Surrogate-model predictions

V3B4(001) (Immm)/YZn(100) (Pm-3m) interface | ML-r²SCAN+rVV10 | ideal work of separation: 3.8 J/m²
Zr3Te(100) (I-4)/Ta2C(0001) (P-3m1) interface | ML-r²SCAN+rVV10 | ideal work of separation: 3.33 J/m²
Pd2B(101) (Pnnm)/AlF3(10-11) (R-3c) interface | ML-r²SCAN+rVV10 (remark: this method failed a lab check: work of separation) | ideal work of separation: 0.36 J/m²
Co2MnSi(111) (Fm-3m)/Co2FeAl(111) (Fm-3m) interface | ML-r²SCAN+rVV10 | ideal work of separation: 6.24 J/m²
YB4(100) (P4/mbm)/Ti2InN(0001) (P6_3/mmc) interface | ML-r²SCAN+rVV10 | ideal work of separation: 3.05 J/m²
YAg(100) (Pm-3m)/V3Sb(111) (Pm-3n) interface | ML-r²SCAN+rVV10 | ideal work of separation: 3.07 J/m²
Re(0001) on top of AlN(10−10) | ML-r²SCAN+rVV10 (remark: this method failed its lab check) | ideal work of separation: 2.82 J/m²
BaNbO3(100) (Pm-3m)/PdS(001) (P4_2/m) interface | ML-r²SCAN+rVV10 (remark: this method failed a lab check: work of separation) | ideal work of separation: 1.96 J/m²
SiGe(110) (F-43m)/LaSeF(10-10) (P6_3/mmc) interface | ML-r²SCAN+rVV10 | ideal work of separation: 0.7 J/m²
La(111) on top of Mo-ended MoB2(0001) | ML-r²SCAN+rVV10 (remark: this method has passed no lab check, and failed one on pairs that react) | ideal work of separation: 2.99 J/m²
NbO(110) (Pm-3m)/Pd(100) (Fm-3m) interface | ML-r²SCAN+rVV10 | ideal work of separation: 2.92 J/m²
Nb5Te4(110) (I4/m)/LiPb(11-20) (R-3m) interface | ML-r²SCAN+rVV10 | ideal work of separation: 0.6 J/m²
Y2Ge2O7(001) (P4_32_12)/CaO(100) (Fm-3m) interface | ML-r²SCAN+rVV10 | ideal work of separation: 1.19 J/m²
Tl(0001) on top of SnO(001) | ML-r²SCAN+rVV10 (remark: this method failed a lab check: a work of adhesion's change between two substrates) | ideal work of separation: 0.4 J/m²
TaS2(0001) (P6_3/mmc)/AlGaAs2(001) (P-4m2) [zincblende (100)] interface | ML-r²SCAN+rVV10 (remark: this method failed a lab check: work of separation) | ideal work of separation: 0.48 J/m²
NiGe(001) (Pnma)/Nb5Si3(110) (I4/mcm) interface | ML-r²SCAN+rVV10 | ideal work of separation: 3.63 J/m²
IrSi(011) (Pnma)/FePt(101) (P4/mmm) interface | ML-r²SCAN+rVV10 | ideal work of separation: 3.04 J/m²
C2/m TaSb2(10-1) on Pm-3m Cu3Au(100) | ML-r²SCAN+rVV10 | ideal work of separation: 2.06 J/m²
TiRu(110) (Pm-3m)/RbHoSe2(10-14) (R-3m) interface | ML-r²SCAN+rVV10 (remark: this method failed a lab check: work of separation) | ideal work of separation: 1.43 J/m²
Au(001) on top of CaMoO4(112) | ML-r²SCAN+rVV10 (remark: this method failed a lab check: a work of adhesion's change between two substrates) | ideal work of separation: 0.59 J/m²
P6/mmm CoSn(20-21) on C2/c LaNbO4(110) | ML-r²SCAN+rVV10 (remark: this method failed a lab check: work of separation) | ideal work of separation: 0.75 J/m²
LiTl(100) (Pm-3m)/CdTe(110) (F-43m) interface | ML-r²SCAN+rVV10 (remark: this method failed a lab check: work of separation) | ideal work of separation: 0.91 J/m²
Pt2Si(100) (I4/mmm)/SrZn2P2(10-11) (P-3m1) interface | ML-r²SCAN+rVV10 (remark: this method failed a lab check: work of separation) | ideal work of separation: 1.53 J/m²
HoRh(100) (Pm-3m)/B6O(01-12) (R-3m) interface | ML-r²SCAN+rVV10 (remark: this method failed a lab check: work of separation) | ideal work of separation: 3.68 J/m²
Mg(0001) on SiC(11−20) (4H structure) | ML-r²SCAN+rVV10 (remark: this method failed its lab check) | ideal work of separation: 2.21 J/m²
Pnma IrSi(011) on Pnma PtSi(011) | ML-r²SCAN+rVV10 | ideal work of separation: 3.69 J/m²
Pa-3 PtP2(100) on Pnnm In4Se3(010) | ML-r²SCAN+rVV10 | ideal work of separation: 0.66 J/m²
Nb3Pt(111) (Pm-3n)/Li(110) (Im-3m) interface | ML-r²SCAN+rVV10 | ideal work of separation: 2.37 J/m²
PtCoO2(01-12) (R-3m)/Al(100) (Fm-3m) interface | ML-r²SCAN+rVV10 | ideal work of separation: 2.97 J/m²
Mo5Si3(101) (I4/mcm)/MgTiO3(01-12) (R-3) interface | ML-r²SCAN+rVV10 (remark: this method failed a lab check: work of separation) | ideal work of separation: 2.15 J/m²
Ru(0001) on top of corundum-type Al2O3(01−12) | ML-r²SCAN+rVV10 (remark: this method failed a lab check: a work of adhesion's change between two substrates) | ideal work of separation: 1.68 J/m²
Ce(001) on top of TiO2-ended BaTiO3(001) | ML-r²SCAN+rVV10 (remark: this method failed a lab check: a work of adhesion's change between two substrates) | ideal work of separation: 2.84 J/m²